Estimates from a network trained on simulations for possibly hypothetical materials.

ML-r2SCAN and HSE06 run on Mg₂InCr₃S₈ in No. 166 finished: highest polar LO phonon frequency = 412 1/cm
ML-DFT-r2SCAN run on Pr2O2S in I4/mmm finished: highest polar LO phonon frequency = 558 1/cm
ML-r2SCAN+U and HSE06 run on BaNiCr₂O₈ in No. 148 finished: highest polar LO phonon frequency = 1000 1/cm
ML-DFT-r2SCAN run on CsAlSiO4 in Pna21 finished: highest polar LO phonon frequency = 1123 1/cm